- MgCu2 on Si(001), with segregated Pd: ML-r2SCAN interfacial energy σ 0.45 J/m²
- TaB on β-Ga2O3(100): ML-r2SCAN interfacial energy σ 1.25 J/m²
- WNi₄/GaP(001) interface: ML-r2SCAN interfacial energy σ 0.43 J/m²
- MgCu₂/c-BN(001) interface: ML-r2SCAN interfacial energy σ 4.00 J/m²
- Fe on ZnSe(001): ML-r2SCAN interfacial energy σ 3.39 J/m²
- V₃Ir/GaN(0001) interface: ML-r2SCAN interfacial energy σ 1.49 J/m²
- TiSb/GaSb(001) interface: ML-r2SCAN interfacial energy σ 0.77 J/m²
- Sb/diamond(110) interface: ML-r2SCAN interfacial energy σ 3.89 J/m²
- YPb3 on 3C-SiC(110): ML-r2SCAN interfacial energy σ 1.83 J/m²
- Y₂In/AlN(10-10) interface: ML-r2SCAN interfacial energy σ 1.10 J/m²
- Ta/Ga₂AsP(110) interface: ML-r2SCAN interfacial energy σ 0.13 J/m²
- LaCu₂/Si(001) interface, with interfacial O: ML-r2SCAN interfacial energy σ -1.35 J/m²
- ScRu/GaN(10-10) interface: ML-r2SCAN interfacial energy σ 0.18 J/m²
- Li/β-Ga₂O₃(100) interface: ML-r2SCAN interfacial energy σ -6.17 J/m²
- YSb/Ge(110) interface: ML-r2SCAN interfacial energy σ 0.60 J/m²
- LaCu2 on BeTe(110): ML-r2SCAN interfacial energy σ -1.10 J/m²
- Ta₂Si/AlP(001) interface: ML-r2SCAN interfacial energy σ 1.40 J/m²
- IrO₂/CdZnTe₂(110) interface: ML-r2SCAN interfacial energy σ -0.52 J/m²
- Ta₂Co/AlGaAs₂(110) interface: ML-r2SCAN interfacial energy σ 0.99 J/m²
- Ta₅Si₃/InGaP₂(110) interface: ML-r2SCAN interfacial energy σ 1.19 J/m²
- TaC on SiGe(001): ML-r2SCAN interfacial energy σ 1.42 J/m²
- WIr/CdSe(000-1) interface: ML-r2SCAN interfacial energy σ 1.41 J/m²
- HfH2 on 6H-SiC(000-1): ML-r2SCAN interfacial energy σ 1.98 J/m²
- ScPd/Si(111) interface, with interfacial La: ML-r2SCAN interfacial energy σ -0.12 J/m²